Estimated by a model fitted to DFT

| formula | method | remark | work of separation [J/m²] |
|---|---|---|---|
| P6322 Ni3N(10-11) on R3m GeTe(11-20) | ML-predicted r2SCAN+rVV10 | this method failed a lab check: work of separation | 2.67 |
| film of P63/mmc Nb2GaC (0001) on F-43m ZnS (100) | ML-predicted r2SCAN+rVV10 | this method failed a lab check: work of separation | 2.82 |
| film of I41/amd MoB (001) on Pnma TiB (001) | ML-predicted r2SCAN+rVV10 | - | 5.61 |
| film of Pm-3m HfIr3 (110) on P63/mmc PdTe (10-11) | ML-predicted r2SCAN+rVV10 | - | 3.09 |
| P63/mmc VP(10-10) on Pnma IrSi(010) | ML-predicted r2SCAN+rVV10 | - | 2.74 |
| P63/mmc Re(0001) on P63/mmc BN(0001) | ML-predicted r2SCAN+rVV10 | this method failed a lab check: work of separation | 0.69 |
| film of Fm-3m GeTe (110) on I-42d CdSnAs2 (110) | ML-predicted r2SCAN+rVV10 | - | 0.76 |
| film of Pm-3m TiRu (111) on P6322 BaAl2O4 (0001) | ML-predicted r2SCAN+rVV10 | this method failed a lab check: work of separation | 2.23 |
| film of Cmcm ScGe (001) on Pca21 HfO2 (100) | ML-predicted r2SCAN+rVV10 | this method failed a lab check: work of separation | 1.73 |
| film of P63mc Ru7B3 (0001) on R-3m RbLuSe2 (0001) | ML-predicted r2SCAN+rVV10 | this method failed a lab check: work of separation | 0.62 |
| film of Pnma PdSi (011) on Pnma Co2Si (101) | ML-predicted r2SCAN+rVV10 | - | 3.62 |
| film of R-3m BaGeF6 (11-20) on Pmn21 Cu2ZnSiS4 (010) | ML-predicted r2SCAN+rVV10 | - | 0.29 |